# Output of a DFT surrogate

1. CoB$_2$N$_2$ [Pnnm]: ML-DFT (r2SCAN) shear modulus 159 GPa